At the ML-LDA level, In6Ga2SnGe3S4 in I-42d shows a shear modulus of 24.4 GPa. At the ML-r2SCAN level, Ag2GeS3 in Cmc21 shows a shear modulus of 14.3 GPa. According to ML-r²SCAN+U, Ba3Sr2CaF12 in Cmmm has a shear modulus of 26.4 GPa. According to ML-PBEsol, YMnAl3 in Pnma has a shear modulus of 59 GPa. At the ML-r²SCAN+rVV10 level, Y3ThCO3 in P42/mmc shows a shear modulus of 93 GPa. According to ML-r²SCAN+rVV10, Nb4ZnGa10Al in P4mm has a shear modulus of 99 GPa. At the ML-r2SCAN level, NbF4 in I4/mmm shows a shear modulus of 34.9 GPa. According to ML-r2SCAN, ScCaGe in I4/mmm has a shear modulus of 43.1 GPa.